Neural-network predictions (not calculations)

[ML-DFT (r2SCAN)] Tb2Rh3Au4 (P21/c), (100) surface plane: surface energy per unit area = 1.3 J m⁻²
[ML-DD-RSH-CAM] LuBi3O6 (Ia-3), substitutional N on the O site (remark: further charges may be stable): (0/+) CTL above the VBM = 1.3 eV
[ML-hybrid DFT (HSE06)] Ca2IBr3 (P-3m1): predicted E_gap = 5.2 eV
[ML-hybrid DFT (HSE06)] CaLuNbO5 (C2/c): high-frequency dielectric constant ε∞ = 3.7
[ML-r2SCAN+rVV10] W3TeSe5 (P-62m): electron effective mass = 0.6 mₑ
[ML-r2SCAN+rVV10] P3CrO6 (R-3): electron effective mass = 7 mₑ
[ML-r2SCAN+rVV10 with HSE06 band edges] Pm-3m TlCl(110) on Pnma CaSnO3(010): valence band offset Ev(TlCl) − Ev(CaSnO3) = 1.1 eV
[ML-r2SCAN+rVV10] two-layer SbCl3 (remark: this method failed a lab check): separation energy per unit area = 0.20 J m⁻²